Machine-learning estimates, not calculations

| formula | method | remark | result |
|---|---|---|---|
| P6₃mc AlN(0001)B grown on Fm3̄m CsH(100) | ML-predicted r2SCAN+rVV10 | - | work of interfacial separation 1.4 J/m2 |
| Cu(001) on top of Al-ended Nb₂AlC(0001) | ML-predicted r2SCAN+rVV10 | this method has passed no lab check, and failed one on pairs that react | work of separation (WoS) 3.66 J/m2 |
| P6₃/mcm Zr₅Ge₃(0001) grown on P3̄m1 MgBr₂(0001) | ML-predicted r2SCAN+rVV10 | this method failed a lab check: work of separation | work of interfacial separation 0.59 J/m2 |
| Cmcm YGe₃(010) grown on P4₁2₁2 MgAs₄(100) | ML-predicted r2SCAN+rVV10 | this method failed a lab check: work of separation | work of interfacial separation 1.73 J/m2 |
| R3̄m MgB₉N(0001) grown on P6₃/mmc WSe₂(0001) | ML-predicted r2SCAN+rVV10 | - | work of interfacial separation 0.44 J/m2 |
| Fm-3m Na2S(111) on Pnma GeSe(100) | ML-predicted r2SCAN+rVV10 | - | work of interfacial separation 0.32 J/m2 |
| P6₃mc CdSe(0001)B grown on F4̄3m InP(111)A | ML-predicted r2SCAN+rVV10 | - | work of interfacial separation 1.69 J/m2 |
| Fm3̄m Rh(110) grown on Cmc2₁ Bi₂SiO₅(100) | ML-predicted r2SCAN+rVV10 | this method failed a lab check: work of separation | work of interfacial separation 2.17 J/m2 |
| P4/mmm CuAu(110) grown on P6₃/mcm Ta₅N₆(0001) | ML-predicted r2SCAN+rVV10 | - | work of interfacial separation 2.71 J/m2 |
| I222 Ag₂BaSnS₄(100) grown on C2/m As₂Te₃(001) | ML-predicted r2SCAN+rVV10 | - | work of interfacial separation 0.32 J/m2 |
| I4/mcm Zr₂Si(101) grown on P4/mmm FeNi(001) | ML-predicted r2SCAN+rVV10 | - | work of interfacial separation 3.4 J/m2 |
| Pm3̄m RuAl(110) grown on I4/mmm Ba₂ZrO₄(001) | ML-predicted r2SCAN+rVV10 | this method failed a lab check: work of separation | work of interfacial separation 1.08 J/m2 |
| Pbcn V2C(010) on Pm-3m HoHg(111) | ML-predicted r2SCAN+rVV10 | - | work of interfacial separation 3.28 J/m2 |
| Pm3̄m PrMg(100) grown on P6̄m2 LiPd(101̄1) | ML-predicted r2SCAN+rVV10 | - | work of interfacial separation 2.02 J/m2 |
| NiAl(110) on top of Pt-ended PtCoO₂(0001) | ML-predicted r2SCAN+rVV10 | this method has passed no lab check, and failed one on pairs that react | work of separation (WoS) 5.41 J/m2 |
| Pmmn Ag3Sn(001) on C2/m Ga2O3(100) | ML-predicted r2SCAN+rVV10 | this method failed a lab check: work of separation | work of interfacial separation 0.53 J/m2 |
| P4/mmm MnGa(001) grown on P4/mmm TiAlN₂(001) [rock salt (100)] | ML-predicted r2SCAN+rVV10 | - | work of interfacial separation 2.48 J/m2 |
| P6/mmm ScB₂(112̄0) grown on P6₃/mmc YCuO₂(101̄0) | ML-predicted r2SCAN+rVV10 | this method failed a lab check: work of separation | work of interfacial separation 2.25 J/m2 |
| F4̄3m YNiBi(100) grown on F4̄3m GaSb(110) | ML-predicted r2SCAN+rVV10 | - | work of interfacial separation 1.24 J/m2 |
| Fm3̄m ScSb(100) grown on Pm3̄m SrTl(111) | ML-predicted r2SCAN+rVV10 | - | work of interfacial separation 1.04 J/m2 |
| Pbam Ca₂SnO₄(010) grown on Pnma SrY₂O₄(100) | ML-predicted r2SCAN+rVV10 | - | work of interfacial separation 1.77 J/m2 |
| Fm-3m Ac(111) on Pmmn Cu3Sn(100) | ML-predicted r2SCAN+rVV10 | - | work of interfacial separation 2.21 J/m2 |
| Pbcn FeAl3Si2(100) on P6/mmm AlB2(10-12) | ML-predicted r2SCAN+rVV10 | - | work of interfacial separation 2.31 J/m2 |
| Rh(111) on top of Y-ended YB₂(0001) | ML-predicted r2SCAN+rVV10 | this method has passed no lab check, and failed one on pairs that react | work of separation (WoS) 4.29 J/m2 |
| Cmcm ZrGe₂(010) grown on Fd3̄m NdPt₂(100) | ML-predicted r2SCAN+rVV10 | - | work of interfacial separation 3.56 J/m2 |
| Pmn2₁ Cu₂HgSiSe₄(010) grown on Fm3̄m HgF₂(111) | ML-predicted r2SCAN+rVV10 | - | work of interfacial separation 0.72 J/m2 |
| Pm3̄m ScPt₃(111) grown on I4̄2d CuAlSe₂(103) | ML-predicted r2SCAN+rVV10 | this method failed a lab check: work of separation | work of interfacial separation 1.94 J/m2 |
| P3̄m1 Ta₂C(0001) grown on Pm3̄m SrTl(110) | ML-predicted r2SCAN+rVV10 | - | work of interfacial separation 2.43 J/m2 |
| CuPd(110) on top of NbSi₂(0001) | ML-predicted r2SCAN+rVV10 | this method has passed no lab check, and failed one on pairs that react | work of separation (WoS) 3.98 J/m2 |
| Ni(001) on Ti-ended CaTiO3(010) (orthorhombic perovskite structure) | ML-predicted r2SCAN+rVV10 | this method failed a lab check: a work of adhesion's change between two substrates | work of separation (WoS) 1.79 J/m2 |
| Fm3̄m Al(100) grown on Pnnm CrB₄(101) | ML-predicted r2SCAN+rVV10 | - | work of interfacial separation 2.65 J/m2 |
| Cmcm Pd₃S(001) grown on I4̄ Ni₃P(100) | ML-predicted r2SCAN+rVV10 | - | work of interfacial separation 2.92 J/m2 |